Properties predicted by machine learning for known or invented materials (not first-principles results)

orthorhombic zinc iron cobalt silicide ZnFe3Co3Si5 in Immm, no. 71 by ML-DFT-HSE06 => predicted band gap 0.00 eV
trigonal Br3 Li1 Se4 Si1 Sn3 in P-3, no. 147 by ML-DFT-HSE06 => predicted band gap 2.35 eV
monoclinic Ge9 S8 Se4 Zn3 in P21/c, no. 14 by ML-DFT-HSE06 => predicted band gap 1.69 eV
LiZrAlPtN4 in I-4 by ML-DFT-HSE06 => predicted band gap 1.66 eV
rhombohedral holmium bismuth telluride HoBiTe3 in R3m, no. 160 by ML-DFT-HSE06 (remark: 4f levels left out) => predicted band gap 1.38 eV
LiGe2Br5 in C2/m by ML-DFT-HSE06 => predicted band gap 2.68 eV
Si2B7S7N3O3 in I-4m2 by ML-GW (G0W0 from r²SCAN) => predicted band gap 4.13 eV
orthorhombic Bi4 F9 K1 Mg2 O4 in Cmc21, no. 36 by ML-HSEsol => predicted band gap 4.49 eV
orthorhombic Al3 As1 O6 in Pna21, no. 33 by ML-PBE0 => predicted band gap 6.14 eV
trigonal N2 O1 Sr1 W1 in P32, no. 145 by ML-DFT-HSE06 => predicted band gap 1.93 eV
tetragonal rubidium potassium manganese fluoride Rb2KMnF6 in I4/m, no. 87 by ML-DFT-HSE06 => predicted band gap 3.66 eV
rhombohedral gallium niobium molybdenum oxide GaNbMoO7 in R3, no. 146 by ML-evGW0 => predicted band gap 5.01 eV
monoclinic copper manganese oxide Cu3Mn3O8 in C2, no. 5 by ML-DFT-HSE06 => predicted band gap 0.85 eV
tetragonal nickel tin arsenide Ni7SnAs2 in I4/mmm, no. 139 by ML-DFT-HSE06 => predicted band gap 0.00 eV
monoclinic thorium rhenium chloride ThRe2Cl2 in C2/m, no. 12 by ML-DFT-HSE06 => predicted band gap 0.00 eV
CaAl4O7 in C2/c by ML-DD-r²SCANH with spin-orbit coupling => predicted band gap 8.10 eV
tetragonal Ag4 S5 Te1 in I4/m, no. 87 by ML-DFT-HSE06 => predicted band gap 0.00 eV
monoclinic praseodymium niobium oxide PrNbO4 in P21/c, no. 14 by ML-GW (G0W0 from r²SCAN) (remark: 4f levels left out) => predicted band gap 5.25 eV
cubic rubidium gallium oxide RbGaO2 in Fd-3m, no. 227 by ML-DFT-HSE06 => predicted band gap 4.55 eV
hexagonal thallium niobium sulfide TlNbS2 in P63/mmc, no. 194 by ML-HSE06 with spin-orbit coupling => predicted band gap 0.00 eV
Na2AgSbS4 in I-4 by ML-DFT-HSE06 => predicted band gap 2.40 eV
La6Ce3ScN11 in P1 by ML-DFT-HSE06 => predicted band gap 1.84 eV
rhombohedral As8 Ba3 Ca1 Ce3 Th1 in R-3m, no. 166 by ML-DFT-HSE06 => predicted band gap 0.93 eV
trigonal Na6 O18 Os1 Sc5 in P321, no. 150 by ML-DFT-HSE06 => predicted band gap 1.59 eV
triclinic Lu3 Mo1 O24 Si1 V7 in P1, no. 1 by ML-DFT-HSE06 => predicted band gap 2.16 eV
tetragonal Ir9 K2 Na2 Si9 W11 in P4/nmm, no. 129 by ML-DFT-HSE06 => predicted band gap 0.00 eV
triclinic Al1 As1 Cd1 S1 in P-1, no. 2 by ML-DD-r²SCANH with spin-orbit coupling => predicted band gap 2.45 eV
NaLiFe2Mo2Se10 in C2/c by ML-DFT-HSE06 => predicted band gap 1.14 eV
monoclinic SeH4Fe(HCO2)Cl2 in C2/c, no. 15 by ML-DFT-HSE06 => predicted band gap 3.11 eV
AlCu9AgGe2 in P-42m by ML-DFT-HSE06 => predicted band gap 0.00 eV
hexagonal Ba1 F23 Sb3 Tl2 in P-6m2, no. 187 by an ML model of an optimally tuned hybrid with spin-orbit coupling => predicted band gap 7.61 eV
monoclinic F4 O2 Rb2 W1 in Cm, no. 8 by ML-DFT-HSE06 => predicted band gap 5.83 eV